Estimates from a network trained on simulations for known or invented materials

[ML-r2SCAN+rVV10] film of P2/c ZnWO4(110) on R-3m Ba3As2O8(0001): dipole potential step across the interface = 1.44 eV
[ML-r2SCAN+rVV10] P6/mmm VB2(10-12) on R-3m RbDyO2(0001): dipole potential step across the interface = 3.40 eV